Surrogate-model predictions

| formula | system | method | remark | acceptor ionization energy (0/-) [eV] |
|---|---|---|---|---|
| monoclinic Ga2O3 | (C_Ga–Si_O) defect complex | ML-HSE06 | shallow levels aren't counted | 3.35 |